Predictions of a model fitted to DFT for known or invented materials (not calculations):

Q: What does ML-r2SCAN+U give for Rb$_2$BaPuO$_5$ in Cmmm, orthorhombic (300 K)?
A: The κ$_{lat}$ without phonon-isotope scattering is 1.84 W m⁻¹ K⁻¹.

Q: What does ML-r2SCAN give for glassy Al$_2$O$_3$-HfO$_2$-Y$_2$O$_3$-SiO$_2$ (27 mol% HfO$_2$, 14.3 mol% SiO$_2$ and 11.9 mol% Y$_2$O$_3$, balance Al$_2$O$_3$) (remark: a learned potential made the glass)?
A: The static dielectric constant ε$_0$ is 11.2.